According to ML-r²SCAN+rVV10, a film of hexagonal AgAlO2(10-10) on tetragonal NbAs(001) has a shortest nearest-neighbour distance across the interface of 2.0 angstrom.